Surrogate-model predictions for materials that may not exist (not first-principles results)

When orthorhombic YTe6MoWAu in Pmc21 is calculated with ML-DFT-r2SCAN, the shear modulus is 19.1 GPa. When cubic Zn3MnS4 in P-43m is calculated with ML-DFT-r2SCAN, the shear modulus is 30.0 GPa.